Estimated by a model fitted to DFT

At the ML-HSE06 level, the Si–N complex (Si(Ga)–Nᵢ) in β-Ga₂O₃ (space group No. 12) shows a binding energy (positive if they attract) (Si_Ga(+1) + N_i(+2) → Si_Ga–N_i(+3)) of -0.81 eV.
At the ML-predicted HSE06 level, As on Si's site next to P on O's site in alpha-quartz SiO2 (space group P3221) shows a binding energy (positive if they attract) (Fermi level at the valence band's top) of -0.25 eV.
According to surrogate HSE06, the Hf–C complex (Hf(Cu)–Cᵢ) in Cu₂O (space group No. 224) has a binding energy (positive if they attract) (Hf_Cu(0) + C_i(-1) → Hf_Cu–C_i(-1)) of 1.93 eV.
According to surrogate HSE06, the Ga–Ni complex (Ga(Si)–Niᵢ) in 4H-SiC (space group No. 186) has a binding energy (positive if they attract) (between neutral defects) of 1.7 eV.